# ML estimates for materials that may not exist

We ran ML-r2SCAN+rVV10 with HSE06 band edges on fcc Pt (111)/trigonal Cs2PtC2 (10-10) (remark: this method failed a lab check) and found that its electron barrier is 1.57 eV.

We ran ML-r2SCAN, quasi-harmonic to first order on orthorhombic Hf4Zr3As4Au (space group Ibam, #72) and found that its mean linear thermal expansion at 300 K by r2SCAN is 8.8 10⁻⁶/K.

When the (110) surface of tetragonal FeO(NO3) (space group I-4, #82) is calculated with ML-r2SCAN+rVV10, the surface energy is 0.20 J/m2.

When glassy As22Se78 is calculated with ML-r2SCAN+rVV10 (remark: a learned potential made the glass), the density is 4.31 g/cm³.

We ran ML-r2SCAN on the Ni3Sn4/GaP (001) metal-semiconductor junction and found that its interface energy is 0.95 J/m².

When monoclinic Ra2CuSe2Ir (space group P2_1/m, #11) is calculated with ML-r2SCAN+rVV10, the predicted band gap is 0.00 eV.

When ZrGa on CdSe(000-1) is calculated with ML-r2SCAN with HSE06 band edges (remark: this method failed a lab check), the electron barrier is 0.10 eV.

When monoclinic KGe3N3 (space group P2_1/c, #14) is calculated with ML-HSE06, the electronic permittivity is 5.41.

We ran ML-r2SCAN on the Lu/InAlAs2 (110) metal-semiconductor junction and found that its interface energy is -2.68 J/m².

We ran ML-HSE06 on V vacancy in Gd2V2Se9S4 (space group P21212) (remark: further charges may be stable) and found that its transition level above valence band (0/-1) is 0.72 eV.

We ran ML-r2SCAN+rVV10 on a learned potential's paths on Sb migration by the interstitial mechanism in CoPtSb6 (space group C2/m) (path: the easiest) and found that its migration barrier is 0.84 eV.

We ran an ML model of a learned potential on glassy Sb11Ge7S82 and found that its density is 2.65 g/cm³.

When rhombohedral La4Tl2W9O36 (space group R-3m, #166) is calculated with ML-r2SCANh, the formation energy is -2.48 eV/atom.

When a neutral nitrogen vacancy defect in rhombohedral Sc8HfN6 (space group R-3, #148) (N-rich conditions) is calculated with ML-r2SCAN, the formation energy is 4.91 eV.

We ran ML-r2SCAN on the (01-12) surface of Ca4Tb28Zn7Ru24Au (space group P-3m1) and found that its adsorption energy of H2O by r2SCAN is -0.94 eV.

When monoclinic NaAu5Se3 (space group P2_1/m, #11) is calculated with ML-r2SCAN+rVV10, the formation energy is -0.22 eV/atom.

We ran ML-r2SCAN on monoclinic Ba3Zn2O5 (space group C2/c, #15) and found that its shear modulus is 33.5 GPa.

When olivine-type NaSmGeO4 is calculated with ML-r2SCAN, the formation energy is -2.66 eV/atom.

When the BiGaO3/KxNa1−xTaO3 (x = 0.5) heterojunction on a (001) SrTiO3 substrate is calculated with an ML model of a dielectric-dependent hybrid + spin-orbit coupling (remark: this method failed a lab check), the hole barrier from the first layer into the second is 1.05 eV.

When rhombohedral BaTi(BO3)2 (space group R-3c, #167) is calculated with ML-r2SCAN, the mean linear thermal expansion at 300 K is 6.2 ppm/K.

We ran ML-r2SCAN on orthorhombic Sc2V4InC (space group Pbam, #55) and found that its plasma frequency is 1.58 eV.

When glassy Si5Ge4Te91 is calculated with ML-r2SCAN+D3 (remark: a learned potential made the glass), the predicted gap without tail states is 0.90 eV.

When a neutral arsenic vacancy defect in triclinic Cr8GeAs7 (space group P-1, #2) (As-rich conditions) is calculated with ML-r2SCAN, the formation energy is 2.27 eV.

When the GaP1−xSbx (x = 0.625)/Al0.5Ga0.5As0.375Sb0.625 heterojunction on a (001) InAs substrate is calculated with ML-HSE06 + spin-orbit coupling (remark: this method failed a lab check), the electron barrier from the first layer into the second is 0.36 eV.